Approximate values from a learned model for materials that may not exist (not calculations).

crystal  functional  remark  valence band offset Ev(In0.5625Al0.0625Ga0.375As) − Ev(In0.75Al0.25As0.125P0.875) [eV]
In0.5625Al0.0625Ga0.375As/In0.75Al0.25As0.125P0.875 heterojunction on a (001) GaAs0.125Sb0.875 substrate  ML-HSE06 + spin-orbit coupling  this method failed a lab check  0.3